1. ZnAlAsSe (space group Cc): ML-r2SCAN+rVV10 vibrational contribution to the free energy at 600 K -140 meV per atom
2. CoAlTeO6 (space group P312): ML-r2SCAN+U vibrational contribution to the free energy at 600 K 11 meV per atom